compound, symmetry, theory, magnetisation [T]
orthorhombic copper magnesium fluoride CuMg2F6, Pnnm, ML-r2SCAN+U, 0.13